{"compound": "melt-quenched amorphous In₃₆Sb₃₇Se₂₇", "method": "ML-r²SCAN with HSE06's shift", "remark": "a learned potential made the glass; this method failed a lab check", "estimated optical band gap E_g from the Tauc plot [eV]": 0.27}
{"compound": "monolayer WSi2N4 on Cu(100)", "method": "ML-r²SCAN+rVV10", "unrelaxed work of separation W_sep [J m-2]": 0.48}
{"compound": "I41md NbAs(001) on Fm-3m LaTe(100)", "method": "ML-r²SCAN+rVV10", "remark": "this method failed a lab check", "work of separation W_sep [J m-2]": 2.21}
{"compound": "MnZrNbO₆", "space_group": "P4₂nm, No. 102", "method": "ML-r²SCAN+U, with HSE06's ε∞", "static ε_r": 41.9}
{"compound": "BiI₃", "space_group": "R3̄, No. 148", "system": "temperature: 300", "method": "ML-r²SCAN+rVV10", "isotropic average of the lattice thermal conductivity tensor at room temperature without isotopic disorder (phonon Boltzmann equation, r2SCAN meta-GGA) [W/(m·K)]": 0.52}
{"compound": "Mg₁₀In₂Ag₃Ru₅", "space_group": "P4/mmm, No. 123", "method": "ML-DFT-r2SCAN", "ω_p [eV]": 4.46}
{"compound": "TiMo₃O₆(PO₄)₂", "space_group": "P2₁/m, No. 11", "method": "ML-r²SCAN+U", "estimated band gap [eV]": 1.19}
{"compound": "In₂SnS₄(110) surface", "space_group": "C2/m, No. 12", "system": "from the bulk band edges", "method": "ML-DFT-r2SCAN", "IP [eV]": 4.95}
{"compound": "Cs₃U₄O₁₂(100) surface", "space_group": "Im3̄m, No. 229", "method": "ML-DFT-r2SCAN", "IP [eV]": 2.55}
{"compound": "Mg₃Rh₅B", "space_group": "Pmc2₁, No. 26", "method": "ML-DFT-r2SCAN", "compression modulus [GPa]": 158}
{"compound": "TiTaCrRu", "space_group": "P4mm, No. 99", "method": "ML-DFT-r2SCAN", "ω_p [eV]": 4.73}
{"compound": "Ag₂CdGa₂S₅", "space_group": "C222₁, No. 20", "method": "ML-evGW0", "estimated band gap [eV]": 2.42}
{"compound": "LaNi3Si2", "space_group": "P63/mmc", "method": "ML-DFT-r2SCAN", "ω_p [eV]": 4.72}
{"compound": "RbLi₂Cu₂I₃Cl₃", "space_group": "P3, No. 143", "method": "ML-DFT-HSE06", "estimated band gap [eV]": 0.19}
{"compound": "Ba₂MgAsP", "space_group": "Cmc2₁, No. 36", "system": "S-on-P substitution (S_P)", "method": "ML-DFT-HSE06", "remark": "further charges may be stable", "(+/0) CTL above the VBM [eV]": 1.50}
{"compound": "Fm-3m LiBr(100) on P-3m1 TiSe2(0001)", "method": "ML-r²SCAN+rVV10", "remark": "this method failed a lab check", "work of separation W_sep [J m-2]": 0.25}
{"compound": "a-Sc₀.₈Lu₀.₂O₁.₀₉N₀.₂₇/InGaSb₂", "method": "ML-r²SCAN with hybrid band edges", "remark": "a learned potential made the glass; this method failed a lab check", "conduction-edge offset (Sc₀.₈Lu₀.₂O₁.₀₉N₀.₂₇ minus InGaSb₂) [eV]": 2.55}
{"compound": "melt-quenched amorphous La₂O₃-Al₂O₃-SiO₂ (29.9 mol% La₂O₃ and 27.6 mol% Al₂O₃, balance SiO₂)", "method": "ML-DFT-r2SCAN", "remark": "a learned potential made the glass", "energy of formation [eV atom⁻¹]": -3.34}
{"compound": "Y₂Fe₂Co₂SiGe₃", "space_group": "Pmc2₁, No. 26", "method": "ML-DFT-r2SCAN", "ω_p [eV]": 1.63}
{"compound": "NdScSb", "space_group": "P4/nmm", "system": "(001) surface", "method": "ML-DFT-r2SCAN", "E_ads(O) from r2SCAN [eV]": -1.72}
{"compound": "V₃Si on top of β-Ga₂O₃(001)", "method": "ML-r²SCAN with HSE06 band edges", "remark": "this method failed a lab check", "n-type SBH [eV]": 0.06}
{"compound": "Tl2SiTe3O12", "space_group": "R-3m", "method": "ML-DFT-r2SCAN", "electronic contribution to the dielectric constant from r2SCAN": 4.15}
{"compound": "amorphous La40Ge21Te39", "method": "ML-DFT-r2SCAN", "remark": "a learned potential made the glass", "static relative permittivity": 24.9}
{"compound": "Al₂Te₅", "space_group": "C2/m, No. 12", "system": "Al–Te antisite pair, charge: 0", "method": "ML-r²SCAN+rVV10", "formation energy of a pair of neighbouring anti-site defects [eV]": 2.14}